Estimated by a model fitted to DFT

surrogate r2SCAN predicts that interstitial In in charge state +3 in HfO2 (polar orthorhombic) has a migration barrier of 2.15 eV.
estimated HSE06 predicts that the nearest-neighbour configuration of a single La atom replacing C and P substituting for C in 4H-SiC (remark: shallow levels aren't counted) has a +2/+1 ionization level above the VBM of 1.27 eV.
estimated HSE06 gives the 1NN complex of one N atom in an interstitial position with Cl occupying one O site in baddeleyite (ZrO2) a neutral complex dissociation energy of 2.76 eV.